Mg2NiAu(110) [P4/mmm, tetragonal]
functional: ML-r2SCAN meta-GGA
electron work function: 4.02 eV

CuCo3(211) [Pm-3m, cubic]
functional: ML-r2SCAN meta-GGA
ΔE_S* (r2SCAN): -2.29 eV

Dy2Rh2Ir [P4/mbm], neutral Dy vacancy, Dy-rich
functional: ML-r2SCAN meta-GGA
defect formation enthalpy ΔH_f: 4.51 eV

Al3Cr2Ir7N4(011) [Immm, orthorhombic]
functional: an ML model of the study of adsorption in HSE06 (starting from r2SCAN's structures)
HSE06 adsorption energy of OH: -0.77 eV

W5TcAs12 [P-1], As and W on each other's sites, charge: 0
functional: ML-r2SCAN meta-GGA
ΔE for site exchange of a nearby atom pair: 3.84 eV

largely disordered CrMg/a-SiO2 gate stack
functional: ML-r2SCAN meta-GGA
remark: a learned potential made the glass; this method failed a lab check
effective metal work function: 3.26 eV

ZnScAlAs2Se [Cm], temperature: 300
functional: ML-r2SCAN meta-GGA
direction-averaged phonon thermal conductivity of the isotopically pure crystal at room temperature from the Boltzmann transport equation with r2SCAN: 7.4 W/mK

Ta2Ti9Te4N2 [P3m1, trigonal]
functional: ML-r2SCAN meta-GGA
bulk modulus: 134 GPa